Estimates, from a fitted model

# ML-estimated formation enthalpy [eV/atom]; ML-estimated bulk modulus [GPa]; ML-estimated shear modulus [gigapascals]; ML-estimated melting temperature T_m [K]; ML-estimated Debye temperature [K]
KBa2YbMgF10 is -4.01, 59, 31.2, 1300, 320
LuGa4 is -0.42, 76, 34.4, 950, 257
Zn2N6 is 0.43, 28.5, 14.8, 570, 280
BaGa2SnO5 is -2.28, 72, 36.1, 1400, 322
HfAl0.62Zn2.38 is -0.35, 108, 64, 1400, 326
Pr2Sn2IrO9 is -2.43, 161, 68, 1900, 430
Ge2Fe2O7 is -1.80, 122, 55, 1500, 502
Zr4Pb is -0.33, 96, 40.6, 1800, 231
Al3I is -0.26, 37.5, 19.2, 960, 252
YDy4Au is -0.36, 52, 22.3, 1400, 172
Ni4P is -0.36, 197, 68, 1400, 369
Cs2O5 is -0.85, 16.1, 5.8, 640, 143
NiIr3 is 0.00, 306, 162, 2100, 383
Cr1.9Bi0.1O3 is -2.28, 221, 110, 2200, 652
La3AuBr12 is -1.80, 22.0, 9.1, 790, 144
Cu2Sn0.7Si0.3S3 is -0.47, 75, 28.6, 1100, 302
Na2Nb2ReCl16 is -1.40, 14.4, 7.5, 590, 171
NdS6 is -0.87, 24.7, 13.9, 810, 228
P2Te3 is 0.04, 27.5, 17.2, 640, 176
K2Zn3O4 is -1.72, 75, 32.9, 1400, 371
BiCl2 (bismuth dichloride) is -0.87, 25.4, 10.7, 620, 147
FePO3 is -2.12, 89, 44.5, 1300, 490
Pr0.99Tb0.01B5.87 is -0.50, 170, 109, 2900, 679
BaAlH5 (P21, no. 4) is -0.39, 33.6, 25.4, 890, 373